Estimates, from a fitted model

Columns: ML-estimated hardness [HV]; ML-estimated melting point [K]; ML-estimated atomic volume Ω [Å³/atom]; ML-estimated Debye θ [kelvins]; ML-estimated bulk modulus [GPa]
Ir₂₃C₆ is 765 2277 12.65 379 362
NaSi0.79Sn0.21 is 215 841 25.2 284 25.0
H₃O₂ is 83 329 7.85 380 20.2
CoZrGe is 916 1867 15.46 407 157
B₁₃Os₃ is 2425 2071 7.91 676 317
Co₇Ti₆ is 558 1672 13.35 395 161
Ga4C is 462 817 16.51 358 88
Ti₀.₇₁Cr₀.₂₉C is 3130 2796 9.78 900 251